Estimated by a model fitted to DFT

We ran ML-predicted HSE06 on Re on the Si site paired with a N interstitial in Si-I and found that its pair binding energy (Re_Si(+1) + N_i(0) → Re_Si–N_i(+1)) is 1.55 eV.